Estimates from a network trained on simulations for materials that may not exist:

With ML-r²SCAN, we obtain for MgNiZn2(100) surface (space group I4/mmm, tetragonal) a vacuum work function of 4.04 eV.

Calculations on In0.5Ga0.5As/GaAs0.5625P0.4375 on GaAs(001) with ML-HSE06 + spin-orbit coupling (remark: this method failed a lab check) yield a conduction band offset Ec(GaAs0.5625P0.4375) − Ec(In0.5Ga0.5As) of 0.60 eV.

Calculations on Sb2TeBr (space group R-3m) with ML-r²SCAN+rVV10 yield a ΔHf of -0.23 eV/atom.

Calculations on a MgPd contact on silicon(001), with segregated Y with ML-r²SCAN yield an interfacial energy γ of 0.24 J/m².

Calculations on Zr5TaGe4 (space group P4/m) with ML-r²SCAN+rVV10 yield an estimated bandgap of 0.00 eV.

Calculations on Ba7Rh(BO3)6 (space group R-3) with ML-r²SCAN yield a bulk elastic modulus of 71 GPa.

Calculations on Ti0.58La0.21Si0.21O0.776N0.746 glass with ML-r²SCAN+rVV10 (remark: a learned potential made the glass) yield an E_form of -2.45 eV/atom.

Calculations on a cubic barium stannate (100)/cubic strontium fluoride (111) heterostructure with ML-r²SCAN+rVV10 with HSE06 band edges yield a valence band offset Ev(BaSnO3) − Ev(SrF2) of 3.01 eV.

Calculations on a trigonal calcium magnesium nitride (0001)/cubic zinc gallate (100) heterostructure with ML-r²SCAN+rVV10 with HSE06 band edges yield a valence band offset Ev(CaMg2N2) − Ev(ZnGa2O4) of 2.95 eV.

Calculations on In0.8125Ga0.1875As/In0.75Ga0.25As0.5P0.5 on GaSb(001) with ML-HSE06 + spin-orbit coupling (remark: this method failed a lab check) yield a valence band offset Ev(In0.8125Ga0.1875As) − Ev(In0.75Ga0.25As0.5P0.5) of 0.07 eV.

With ML-r²SCAN, we obtain for a tantalum trialuminide/a-SiO2 gate stack (remark: a learned potential made the glass; this method failed a lab check) an EWF of 3.98 eV.

Calculations on AcO2PTh(0001) surface (space group P3m1, trigonal) with ML-r²SCAN yield a VBM depth below vacuum of 3.49 eV.